Estimated by a model fitted to DFT

trigonal TiTe₂(0001)/trigonal GeO₂(10-10) interface by surrogate r²SCAN+rVV10 (remark: this method failed a lab check: work of separation) -> work per unit area to separate the interface into two free surfaces 0.36 J/m^2
tetragonal NbGa₃(101)/cubic CdF₂(111) interface by surrogate r²SCAN+rVV10 (remark: this method failed a lab check: work of separation) -> work per unit area to separate the interface into two free surfaces 1.19 J/m^2
Ce(001)/TiO₂(101) (anatase structure) stack by surrogate r²SCAN+rVV10 (remark: this method failed a lab check: a work of adhesion's change between two substrates) -> reversible work per unit area to separate the interface into two free surfaces 2.36 J/m^2
P63mc Ru7B3(11-20) on Pnnm Pd2B(010) by surrogate r²SCAN+rVV10 -> work per unit area to separate the interface into two free surfaces 4.24 J/m^2
Pm-3m ZrRh3(111) on Pm-3m TiRu(111) by surrogate r²SCAN+rVV10 -> work per unit area to separate the interface into two free surfaces 4.27 J/m^2
tetragonal ZrS(001)/hexagonal Sr(10-10) interface by surrogate r²SCAN+rVV10 -> work per unit area to separate the interface into two free surfaces 0.97 J/m^2
R-3c LaCuO3(11-20) on Fm-3m Ag(110) by surrogate r²SCAN+rVV10 -> work per unit area to separate the interface into two free surfaces 1.54 J/m^2
orthorhombic Ga(001)/tetragonal CoPt(001) interface by surrogate r²SCAN+rVV10 -> work per unit area to separate the interface into two free surfaces 3.92 J/m^2
cubic Au(100)/cubic FeRh(110) interface by surrogate r²SCAN+rVV10 -> work per unit area to separate the interface into two free surfaces 3.45 J/m^2
cubic Pt(100)/orthorhombic Nb₂C(201) interface by surrogate r²SCAN+rVV10 -> work per unit area to separate the interface into two free surfaces 5.41 J/m^2
hexagonal LaGa₂(10-12)/tetragonal AuI(001) interface by surrogate r²SCAN+rVV10 (remark: this method failed a lab check: work of separation) -> work per unit area to separate the interface into two free surfaces 1.37 J/m^2
P-3m1 PdTe2(0001) on P63/mmc K3Bi(0001) by surrogate r²SCAN+rVV10 (remark: this method failed a lab check: work of separation) -> work per unit area to separate the interface into two free surfaces 0.59 J/m^2
hexagonal Hf₂S(0001)/cubic ScF₃(110) interface by surrogate r²SCAN+rVV10 (remark: this method failed a lab check: work of separation) -> work per unit area to separate the interface into two free surfaces 1.28 J/m^2
cubic AlSb(111)B/trigonal AlPO₄(0001) interface by surrogate r²SCAN+rVV10 -> work per unit area to separate the interface into two free surfaces 0.75 J/m^2
hexagonal Ti₂AlC(0001)/hexagonal V₂GaC(0001) interface by surrogate r²SCAN+rVV10 -> work per unit area to separate the interface into two free surfaces 5.4 J/m^2
Al(111)/GaPO₄(01−12) (berlinite type) stack by surrogate r²SCAN+rVV10 (remark: this method failed a lab check: a work of adhesion's change between two substrates) -> reversible work per unit area to separate the interface into two free surfaces 1.35 J/m^2
orthorhombic ZrGe₂(010)/orthorhombic Bi₂TeO₅(100) interface by surrogate r²SCAN+rVV10 (remark: this method failed a lab check: work of separation) -> work per unit area to separate the interface into two free surfaces 1.44 J/m^2
Pm-3m BaMoO3(100) on P6/mmm LaGa2(10-12) by surrogate r²SCAN+rVV10 -> work per unit area to separate the interface into two free surfaces 2.2 J/m^2
I-4 Zr3Te(110) on Fd-3m ZnAl2O4(110) by surrogate r²SCAN+rVV10 (remark: this method failed a lab check: work of separation) -> work per unit area to separate the interface into two free surfaces 2.95 J/m^2
rhombohedral GaGeTe(0001)/tetragonal AgLaOS(001) interface by surrogate r²SCAN+rVV10 -> work per unit area to separate the interface into two free surfaces 0.6 J/m^2
rhombohedral Ni₃C(10-14)/hexagonal TiSe(10-10) interface by surrogate r²SCAN+rVV10 -> work per unit area to separate the interface into two free surfaces 2.49 J/m^2
Pnma Pd3B(001) on Fm-3m MnS(100) by surrogate r²SCAN+rVV10 (remark: this method failed a lab check: work of separation) -> work per unit area to separate the interface into two free surfaces 1.36 J/m^2
I4/mcm Ta2Si(211) on Fm-3m NbC(100) by surrogate r²SCAN+rVV10 -> work per unit area to separate the interface into two free surfaces 3.07 J/m^2
P21/c NdPO4(001) on I-42d CuAlS2(101) by surrogate r²SCAN+rVV10 -> work per unit area to separate the interface into two free surfaces 0.8 J/m^2